Estimates for ideal, clean interfaces

{"compound": "TiO2(112) (I41/amd) on orthorhombic SrH2(100)", "method": "ML-r2SCAN+rVV10", "ideal work of separation (W_sep) [J m-2]": 1.5}
{"compound": "cubic LaPb3(111) on hexagonal Ti2GaC(0001)", "method": "ML-r2SCAN+rVV10", "ideal work of separation (W_sep) [J m-2]": 2.8}
{"compound": "K-terminated KMgF3(001) (cubic perovskite type) with an Ag(001) overlayer", "method": "ML-r2SCAN+rVV10", "remark": "this method failed a lab check: a work of adhesion's change between two substrates", "separation work [J m-2]": 0.3}
{"compound": "rhombohedral Bi(0001) on trigonal CaI2(0001)", "method": "ML-r2SCAN+rVV10", "remark": "this method failed a lab check: work of separation", "ideal work of separation (W_sep) [J m-2]": 0.2}
{"compound": "tetragonal Zr2Ni(110) on 4H-CdBr2(0001) [4H polytype]", "method": "ML-r2SCAN+rVV10", "remark": "this method failed a lab check: work of separation", "ideal work of separation (W_sep) [J m-2]": 1.3}
{"compound": "trigonal Ti6O(0001) on hexagonal Na3P(0001)", "method": "ML-r2SCAN+rVV10", "remark": "this method failed a lab check: work of separation", "ideal work of separation (W_sep) [J m-2]": 1.1}
{"compound": "Cmc21 MoP2(010) on C2/c Y2SiO5(11-1)", "method": "ML-r2SCAN+rVV10", "remark": "this method failed a lab check: work of separation", "ideal work of separation (W_sep) [J m-2]": 0.7}
{"compound": "L12-ordered CuAu3(111) on rhombohedral Ni3S2(10-11)", "method": "ML-r2SCAN+rVV10", "ideal work of separation (W_sep) [J m-2]": 1.4}
{"compound": "A15 W(110) on cubic BaMoO3(111)", "method": "ML-r2SCAN+rVV10", "ideal work of separation (W_sep) [J m-2]": 3.6}
{"compound": "CaTiO3(100) (orthorhombic perovskite type) with an Os(0001) overlayer", "method": "ML-r2SCAN+rVV10", "remark": "this method failed a lab check: a work of adhesion's change between two substrates", "separation work [J m-2]": 1.3}
{"compound": "cubic Nb3Al2C(100) on orthorhombic inverse perovskite Sr3SiO(010)", "method": "ML-r2SCAN+rVV10", "remark": "this method failed a lab check: work of separation", "ideal work of separation (W_sep) [J m-2]": 2}
{"compound": "Pm-3m SmRh(100) on I4/mcm CuAl2(110)", "method": "ML-r2SCAN+rVV10", "ideal work of separation (W_sep) [J m-2]": 4.2}
{"compound": "cubic NbC(100) on tetragonal YSi2(001)", "method": "ML-r2SCAN+rVV10", "ideal work of separation (W_sep) [J m-2]": 1.3}
{"compound": "MoB2(01−12) (rhombohedral MoB2 type) with a La(001) overlayer", "method": "ML-r2SCAN+rVV10", "remark": "this method has passed no lab check, and failed one on pairs that react", "separation work [J m-2]": 3.1}
{"compound": "cubic SiGe(110) on rhombohedral Ga2O3(01-12)", "method": "ML-r2SCAN+rVV10", "ideal work of separation (W_sep) [J m-2]": 1.7}
{"compound": "tetragonal TiAl(001) on hexagonal Mo2GaC(10-10)", "method": "ML-r2SCAN+rVV10", "ideal work of separation (W_sep) [J m-2]": 3.8}
{"compound": "cubic NaCl(100) on NaCl-type KH(100)", "method": "ML-r2SCAN+rVV10", "ideal work of separation (W_sep) [J m-2]": 0.4}
{"compound": "tetragonal LaCuOSe(102) on tetragonal AgLaOS(102)", "method": "ML-r2SCAN+rVV10", "ideal work of separation (W_sep) [J m-2]": 1.6}
{"compound": "P4/mcc TaTe4(100) on F-43m InSb(110)", "method": "ML-r2SCAN+rVV10", "remark": "this method failed a lab check: work of separation", "ideal work of separation (W_sep) [J m-2]": 0.4}
{"compound": "cubic LaMg2(110) on B2 SmRh(110)", "method": "ML-r2SCAN+rVV10", "ideal work of separation (W_sep) [J m-2]": 2.3}
{"compound": "trigonal Ti6O(0001) on cubic NbO(100)", "method": "ML-r2SCAN+rVV10", "ideal work of separation (W_sep) [J m-2]": 4.2}
{"compound": "P-6m2 TaN(10-10) on P-3m1 CaZn2As2(0001)", "method": "ML-r2SCAN+rVV10", "remark": "this method failed a lab check: work of separation", "ideal work of separation (W_sep) [J m-2]": 0.7}
{"compound": "CsCl-type TbMg(100) on cubic Rb2O(110)", "method": "ML-r2SCAN+rVV10", "remark": "this method failed a lab check: work of separation", "ideal work of separation (W_sep) [J m-2]": 1.4}
{"compound": "P2/c YTaO4(001) on Pbcn BiVO4(010)", "method": "ML-r2SCAN+rVV10", "ideal work of separation (W_sep) [J m-2]": 1.8}